Estimates for ideal, clean interfaces

Ir(001)/Ta2Si(101) interface; surrogate r2SCAN+rVV10 (remark: this method has passed no lab check, and failed one on pairs that react); reversible work per unit area to separate the interface into two free surfaces: 5.81 J/m^2
tetragonal MnPd(101) covered by hexagonal Co(0001); surrogate r2SCAN+rVV10; work per unit area to separate the interface into two free surfaces: 3.5 J/m^2
cubic Mg3NF3(100) covered by tetragonal TiAl(101); surrogate r2SCAN+rVV10 (remark: this method failed a lab check: work of separation); work per unit area to separate the interface into two free surfaces: 1.03 J/m^2
TiN(001)/β-silicon nitride-structured Si3N4(0001) interface; surrogate r2SCAN+rVV10 (remark: this method failed its lab check); reversible work per unit area to separate the interface into two free surfaces: 1.7 J/m^2